{"compound": "Hf3LaN", "space_group": "Cmcm", "system": "neutral Hf vacancy, Hf-rich", "method": "ML-DFT (r2SCAN)", "formation energy [eV]": 2.63}
{"compound": "cubic Ag₃PO₄ (110) covered by hexagonal CdSe (101̄0)", "method": "ML-r²SCAN+rVV10", "remark": "this method failed a lab check", "work of separation [J/m²]": 0.87}
{"compound": "amorphous SiO2/HfO2 with an oxide layer of 50% Lu and 50% Ta", "method": "ML-DFT (r2SCAN)", "remark": "a learned potential made the glass; this method failed a lab check; the HfO2 is largely crystalline", "threshold shift [V]": -0.075}
{"compound": "junction between AlGaAs (18.75% Al) and Al₀.₂₅Ga₀.₇₅As₀.₅P₀.₅, coherently strained to (001)-oriented GaAs", "method": "ML-HSE06 + SOC", "remark": "this method failed a lab check", "electron barrier from the first layer into the second [eV]": 0.10}